Estimates for ideal, clean interfaces

| formula | method | remark | work of separation [J/m²] |
|---|---|---|---|
| ZrO2(001) (P42/nmc) with a ScPt3(100) (Pm-3m) overlayer | ML-r²SCAN+rVV10 | this method failed a lab check: work of separation | 1.99 |